Surrogate-model predictions

| Crystal | Theory | W_sep [J/m²] |
|---|---|---|
| Si2N2O (110) on top of cubic C (111) | estimated r²SCAN+rVV10 | 2.63 |